Machine-learning estimates, not calculations

Task: estimate the surrogate r2SCAN+rVV10 result for monoclinic TiO(201)/cubic LaH₂(110).
Answer: work of separation 1.57 J m⁻²

Task: estimate the surrogate r2SCAN+rVV10 result for hexagonal MnAs(10-10)/cubic Ir(111).
Answer: work of separation 2.99 J m⁻²